Estimates for ideal, clean interfaces

* trigonal HfSe2 (0001)/rhombohedral YI3 (0001) stack: ML-estimated r2SCAN+rVV10 work of separation (WoS) 0.2 J/m^2
* Pnma SrNbO3(010) on C2221 BaNb2O6(021): ML-estimated r2SCAN+rVV10 (remark: this method failed a lab check: work of separation) work of separation (WoS) 1.44 J/m^2
* Fm-3m Al(100) on Pm-3m ScF3(110): ML-estimated r2SCAN+rVV10 (remark: this method failed a lab check: work of separation) work of separation (WoS) 0.43 J/m^2
* I-43d Y2C3(100) on Fm-3m Rh2P(100): ML-estimated r2SCAN+rVV10 work of separation (WoS) 3.62 J/m^2